1. SrIn2As2 [P2/m], interstitial H: ML-DD-RSH-CAM (remark: further charges may be stable) ε(+1/0) − E_v 0.44 eV
2. ScMgSbTe [P63mc], at 300 K: ML-r²SCAN+rVV10 phonon thermal conductivity of the isotopically pure crystal 4.3 W/(m K)
3. Co4Tl3Ge [R3], (21-31) surface: ML-RPBE RPBE adsorption energy of H -0.25 eV
4. Pnma Ni2Si(100) on Fm-3m NaF(100): ML-r²SCAN+rVV10 with HSE06 band edges (remark: this method failed a lab check) E_c − E_F at the interface 2.97 eV
5. CrNi5Te [P4/mmm]: ML-DFT-r2SCAN incompressibility 147 GPa
6. YO2 [Fd-3m], Y and O on each other's sites, charge: 0: ML-DFT-r2SCAN close anti-site pair energy 9.37 eV
7. Fm-3m Cu(100) on P21/c TaON(11-1): ML-r²SCAN+rVV10 (remark: this method failed a lab check) interfacial work of separation 1.49 J/m^2
8. Sr2MgWO6 [I4/m], Li(Mg) defect, growth conditions giving the lowest defect formation energy: ML-r²SCAN with HSE06 band edges (remark: further charges may be stable) defect formation enthalpy with the Fermi energy at midgap -0.11 eV
9. Pm-3m LaPd3(100) on F-43m SrSe(110): ML-r²SCAN+rVV10 (remark: this method failed a lab check) interfacial work of separation 1.29 J/m^2
10. Ca2MgUS6 [P21/c]: ML-DFT-HSE06 estimated band gap E_g 2.13 eV
11. Zr7Te4Pd10Ru [P-6]: ML-DFT-r2SCAN elastic shear modulus 42.2 GPa
12. MoSi2/InGaP2 (110) stack: ML-DFT-r2SCAN interfacial energy σ 1.77 J/m^2
13. Ba2HgMoO6 [Fm-3m]: ML-DFT-r2SCAN optical dielectric constant calculated with r2SCAN 5.79
14. monolayer PdSe2 on Ta(110): ML-r²SCAN+rVV10 with HSE06 band edges (remark: this method failed a lab check) E_c − E_F at the interface 1.17 eV
15. Sr2Ti3O8 [C2/m]: ML-HSEsol high-frequency dielectric constant 4.08
16. Pnnm Pd2B(101) on Pna21 MgGeN2(100): ML-r²SCAN+rVV10 with HSE06 band edges (remark: this method failed a lab check) E_c − E_F at the interface 2.23 eV
17. Ca4PoSe3 [R-3m], temperature: 300: ML-r²SCAN+rVV10 lattice contribution to the thermal conductivity at 300 K (directional average, single isotope per element, r2SCAN + BTE) 5.3 W/(m K)
18. W2SeS3 [P4332], V(Se)^{0} defect, Se-rich chemical potentials: ML-r²SCAN+rVV10 defect formation enthalpy ΔH_f 3.15 eV
19. Cs2Sn2ICl5 [Amm2]: ML-DFT-HSE06 estimated band gap E_g 1.44 eV
20. ZnF2 [P42/mnm], Zn migration by the interstitial mechanism, charge: 2, path: the easiest: ML-HSE06 on a learned potential's paths diffusion barrier 0.43 eV
21. AgMgGaSe3 [I4mm]: ML-r²SCAN+rVV10 lattice contribution to the thermal conductivity at 300 K (directional average, single isotope per element, r2SCAN + BTE) 0.98 W/(m K)
22. Bi2Se2S [Pca21]: ML-DFT-HSE06 estimated band gap E_g 1.41 eV
23. In3Cu6GeB3Se14 [I-42m]: ML-DFT-r2SCAN static dielectric constant ε_0 12.6
24. Cu2SiSeS2 [Cmc21], H(i) defect: an ML model of the study of a defect (r²SCAN, against HSE06's band edges) (remark: further charges may be stable) formation energy of the defect with the Fermi level at mid-gap, under growth conditions that favour it 1.54 eV